ML-r2SCAN meta-GGA gives AlLaSc$_{4}$Zn$_{2}$ in No. 166 an imaginary dielectric function ε$_{2}$ (interband only) at 2 eV of 20.1.
ML-r2SCAN meta-GGA gives Co$_{9}$Mn$_{7}$Sn$_{8}$ in No. 11 an imaginary dielectric function ε$_{2}$ (interband only) at 2 eV of 18.3.
ML-r2SCAN meta-GGA gives AgCaMnSn$_{2}$ in No. 119 an imaginary dielectric function ε$_{2}$ (interband only) at 2 eV of 17.1.
ML-r2SCAN meta-GGA gives Al$_{3}$ScZn$_{2}$ in No. 191 an imaginary dielectric function ε$_{2}$ (interband only) at 2 eV of 30.6.
ML-r2SCAN meta-GGA predicts that Hf$_{4}$Ni$_{3}$Sn in No. 166 has an imaginary dielectric function ε$_{2}$ (interband only) at 2 eV of 15.6.
ML-r2SCAN meta-GGA predicts that Ni$_{2}$Si$_{4}$Y$_{3}$ in No. 12 has an imaginary dielectric function ε$_{2}$ (interband only) at 2 eV of 12.6.
ML-r2SCAN meta-GGA gives Ga$_{2}$InIr in No. 225 an imaginary dielectric function ε$_{2}$ (interband only) at 2 eV of 21.8.
ML-r2SCAN meta-GGA gives Ca$_{2}$Mg$_{3}$Si$_{4}$ in No. 64 an imaginary dielectric function ε$_{2}$ (interband only) at 2 eV of 21.5.
ML-r2SCAN meta-GGA gives Al$_{2}$Ga$_{2}$Sc$_{3}$Y$_{3}$ in No. 129 an imaginary dielectric function ε$_{2}$ (interband only) at 2 eV of 15.4.
ML-r2SCAN meta-GGA gives AgAl$_{3}$O$_{4}$ in No. 123 an imaginary dielectric function ε$_{2}$ (interband only) at 2 eV of 1.39.
ML-r2SCAN meta-GGA gives CaLa2Sn9 in P4/mmm an imaginary dielectric function ε$_{2}$ (interband only) at 2 eV of 20.1.
ML-r2SCAN meta-GGA gives AlBeCr$_{4}$O$_{2}$ in No. 187 an imaginary dielectric function ε$_{2}$ (interband only) at 2 eV of 19.6.
ML-r2SCAN meta-GGA predicts that AgF$_{12}$Rb$_{4}$Zn$_{3}$ in No. 229 has an imaginary dielectric function ε$_{2}$ (interband only) at 2 eV of 0.305.
ML-r2SCAN meta-GGA gives Ga$_{4}$LaRh$_{2}$Sr in No. 38 an imaginary dielectric function ε$_{2}$ (interband only) at 2 eV of 14.0.
ML-r2SCAN meta-GGA predicts that Y6Rh5Ir in Cmmm has an imaginary dielectric function ε$_{2}$ (interband only) at 2 eV of 8.4.
ML-r2SCAN meta-GGA predicts that Cu$_{4}$S$_{2}$Zr in No. 136 has an imaginary dielectric function ε$_{2}$ (interband only) at 2 eV of 15.0.
ML-r2SCAN meta-GGA gives Co$_{2}$GeP in No. 31 an imaginary dielectric function ε$_{2}$ (interband only) at 2 eV of 22.4.
ML-r2SCAN meta-GGA predicts that Fe$_{2}$PPdY in No. 107 has an imaginary dielectric function ε$_{2}$ (interband only) at 2 eV of 19.1.
ML-r2SCAN meta-GGA gives Cu$_{9}$Fe$_{3}$Sb$_{2}$Sc$_{4}$Si$_{6}$ in No. 71 an imaginary dielectric function ε$_{2}$ (interband only) at 2 eV of 21.1.
ML-r2SCAN meta-GGA predicts that Ag$_{3}$Ba$_{2}$Pt$_{4}$Sr in No. 115 has an imaginary dielectric function ε$_{2}$ (interband only) at 2 eV of 13.6.
ML-r2SCAN meta-GGA predicts that Cu$_{3}$Ga$_{2}$Sc in No. 191 has an imaginary dielectric function ε$_{2}$ (interband only) at 2 eV of 13.4.
ML-r2SCAN+rVV10 predicts that InLa$_{2}$Sb$_{4}$ in No. 115 has an imaginary dielectric function ε$_{2}$ (interband only) at 2 eV of 13.8.
ML-r2SCAN meta-GGA predicts that Al$_{4}$Pt$_{4}$Sr$_{6}$Ti in No. 160 has an imaginary dielectric function ε$_{2}$ (interband only) at 2 eV of 13.2.
ML-r2SCAN meta-GGA predicts that Ga$_{2}$Sc$_{3}$Y in No. 123 has an imaginary dielectric function ε$_{2}$ (interband only) at 2 eV of 20.6.